Machine-learning estimates, not calculations

Task: estimate the ML-HSE06 result for a nearest-neighbor pair of a V_Si vacancy and a B atom occupying a Si site in beta-Si3N4 (remark: shallow levels aren't counted).
Answer: transition level above valence band (0/-1) 1.34 eV

Q: What does surrogate HSE06 give for a C_O substitution next to Nb replacing a Sn atom in rutile SnO2?
A: The neutral binding energy is 1.38 eV.

Q: What does ML-predicted HSE06 give for the first-neighbour pair formed by an interstitial N atom and an extra C atom between lattice sites in α-Al2O3 (remark: shallow levels aren't counted)?
A: The transition level above valence band (-1/-3) is 6.24 eV.

Task: estimate the surrogate HSE06 result for one Ta atom in place of a host Zr atom and one Fe atom in an interstitial position on neighbouring sites in zircon, ZrSiO4 (remark: shallow levels aren't counted).
Answer: transition level above valence band (+1/0) 4.82 eV

Q: What does estimated HSE06 give for the nearest-neighbour configuration of one Sn atom in place of a host W atom and the K interstitial in 2H-WSe2?
A: The binding energy (positive if they attract) (Fermi level at the conduction band's bottom) is 0.85 eV.

Q: What does estimated HSE06 give for the nearest-neighbour pair of a single Li interstitial and substitutional Pd on the C site in diamond (remark: shallow levels aren't counted)?
A: The depth of the 0/-1 level below the CBM is 2.24 eV.

Task: estimate the ML-predicted HSE06 result for a complex of F at an O site and substitutional Te on the O sublattice in monoclinic HfO2.
Answer: binding energy (positive if they attract) (between neutral defects) 0.76 eV

Task: estimate the ML-predicted HSE06 result for a nearest-neighbor pair of a Ga_Si substitution and silver substituting for silicon in diamond cubic Si.
Answer: complex binding energy, Ag_Si(0) + Ga_Si(-1) → Ag_Si–Ga_Si(-1) 0.67 eV